- Cu3TaS4(100) [P-43m]/NiSi3P4(101) [I-42m] junction: ML-r²SCAN+rVV10 (remark: this method failed a lab check) ideal work of separation 0.69 J/m^2
- ScRh3(100) [Pm-3m]/SrMg2Bi2(0001) [P-3m1] junction: ML-r²SCAN+rVV10 (remark: this method failed a lab check) ideal work of separation 2.55 J/m^2
- HfO2(11-1) [P2_1/c]/CdTe(110) [F-43m] junction: ML-r²SCAN+rVV10 (remark: this method failed a lab check) ideal work of separation 0.39 J/m^2
- LaRh2(111) [Fd-3m]/WC(10-10) [P-6m2] junction, lattice match 3: ML-r²SCAN+rVV10 (remark: this method failed a lab check) ideal work of separation 3.52 J/m^2
- AlP(111)A [F-43m]/K(110) [Im-3m] junction: ML-r²SCAN+rVV10 (remark: this method failed a lab check) ideal work of separation 0.90 J/m^2
- I-42d CuAlTe2(110) on F-43m GaP(110): ML-r²SCAN+rVV10 (remark: this method failed a lab check) ideal work of separation 1.23 J/m^2
- LiF(100) [Fm-3m]/CuAlTe2(110) [I-42d] junction, lattice match 2: ML-r²SCAN+rVV10 (remark: this method failed a lab check) ideal work of separation 0.20 J/m^2
- MgTi2O5(001) [Cmcm]/Cu3NbS4(110) [P-43m] junction: ML-r²SCAN+rVV10 (remark: this method failed a lab check) ideal work of separation 0.80 J/m^2